These calculated values have been blurred a little, so none is exact.

The table lists the approximate LDA (Quantum ESPRESSO, on a learned potential's structure) per-defect segregation energy for Mo Σ3(112) GB + V_Mo (loose site, 2× cell) as about -0.81 eV.
For a Σ9(114) grain boundary in Cu with O in hole 1, the per-defect segregation energy expected from approximate r²SCAN (Ansatz, on a learned potential's structure, mesh ang: 32) is about -0.8 eV.
We consider the Mo Σ5(210) grain boundary with substitutional S at the tight site, for which the approximate r²SCAN (VASP, on a learned potential's structure, cutoff ev: 450, grain ang: 10.5, mesh ang: 32, relaxed ang: 7.5, semicore: True) per-defect segregation energy is about -2.5 eV.
System: a (10-13) GB in Ru with S substituting for Ru at the site of large Voronoi volume; functional: approximate r²SCAN (Ansatz, relaxing); per-defect segregation energy: about -0.4 eV.
The value we adopt for the approximate r²SCAN per-defect segregation energy of the W Σ5(310) grain boundary with substitutional S at the tight site is about -3.36 eV.
Using approximate r²SCAN (VASP, on a learned potential's structure, cutoff ev: 450, mesh ang: 32, semicore: True), we find that the per-defect segregation energy for a Σ19(116) grain boundary in Mo with O in hole 3 and S for its roomy atom and O for its tight atom is about -2.20 eV.
Evaluating the per-defect segregation energy for the copper Σ5(310) boundary with an interstitial carbon impurity at site #1 with approximate r²SCAN (VASP, on a learned potential's structure, cutoff ev: 450, mesh ang: 32) gives about -1.13 eV.
The approximate r²SCAN result for the per-defect segregation energy of a Σ9(114) grain boundary in Mo, second form, with its roomy atom taken out and its tight atom taken out is about -2.94 eV.
The table lists the approximate r²SCAN (Ansatz, relaxing) per-defect segregation energy for the Σ13(134) boundary of Mo with O occupying interstitial position 1 as about -2.29 eV.
Estimated per-defect segregation energy for the W Σ3(111) GB with interstitial H at site 1 (approximate HSE06 (Ansatz, on a learned potential's structure, coarse mesh)): about -0.96 eV.
The approximate r²SCAN (Ansatz, on a learned potential's structure, cutoff ev: 700, mesh ang: 32) data give the per-defect segregation energy for the Cu Σ11(332) grain boundary with C at interstitial site 1 and O substituted at the loose site as about -0.6 eV.
The approximate r²SCAN value of the per-defect segregation energy for a Σ17(530) grain boundary in Mo, second form, with its roomy atom taken out and its tight atom taken out is about -3.0 eV.
When a (21-30) grain boundary in Ru with O in hole 1 is treated with approximate r²SCAN (VASP, on a learned potential's structure, cutoff ev: 450, mesh ang: 32, semicore: True), the per-defect segregation energy is about -2.13 eV.
Applied to the tungsten Σ5(310) boundary with an interstitial carbon impurity at site #1, approximate r²SCAN (Ansatz, on a learned potential's structure, coarse mesh) gives the per-defect segregation energy as -2.6 eV.
